ML-DFT (r2SCAN) predicts that the Al₂O₃–largely disordered HfPb interface (remark: a learned potential made the glass) has an ideal work of separation with unrelaxed surfaces of 1.49 J m⁻².

ML-DFT-PBEsol gives a neutral Li vacancy in LiFeIr2 (space group Fm-3m) (Li-rich) a defect formation energy of 2.11 eV.